Properties predicted by machine learning (not calculations)

ML-DFT (r2SCAN) predicts that a film of NiSi on GaAs(001) has a specific interfacial energy of 1.4 J/m2.

ML-DFT (r2SCAN) predicts that a film of Er₃Si₅ on AlSb(001) has a specific interfacial energy of 0.4 J/m2.

ML-DFT (r2SCAN) gives a film of Cu₃Se₂ on AlN(0001̄) a specific interfacial energy of 1.6 J/m2.

ML-DFT (r2SCAN) predicts that a film of Sc₃Si₅ on GaAs(001) has a specific interfacial energy of 0.2 J/m2.

ML-DFT (r2SCAN) gives a film of AuGa on AlAs(001) a specific interfacial energy of 0.7 J/m2.

ML-DFT (r2SCAN) predicts that a film of ScAu on In₂AsP(110) has a specific interfacial energy of -0.3 J/m2.

ML-DFT (r2SCAN) gives a film of Y₂C on Si(110) a specific interfacial energy of -0.3 J/m2.

ML-DFT (r2SCAN) predicts that Ti3Pt on F-terminated diamond(001) has a specific interfacial energy of -2.0 J/m2.

ML-DFT (r2SCAN) gives YAs on c-BN(001) a specific interfacial energy of 4.0 J/m2.

ML-DFT (r2SCAN) predicts that a film of AuGa on Si(110) has a specific interfacial energy of 0.7 J/m2.

ML-DFT (r2SCAN) gives a film of NbO on SiGe(001) a specific interfacial energy of -0.1 J/m2.

ML-DFT (r2SCAN) predicts that a film of Pd₅B₂ on AlAs(110) has a specific interfacial energy of 0.5 J/m2.

ML-DFT (r2SCAN) predicts that Nb3Sn on In2AsP(001) has a specific interfacial energy of 0.1 J/m2.

ML-DFT (r2SCAN) gives a film of ZrNi₃ on N-terminated diamond(001) a specific interfacial energy of 2.7 J/m2.

ML-DFT (r2SCAN) predicts that Mg2Er on GaAs(110) has a specific interfacial energy of -1.2 J/m2.

ML-DFT (r2SCAN) predicts that a film of ReO₃ on α-Ga₂O₃(112̄0) has a specific interfacial energy of 0.4 J/m2.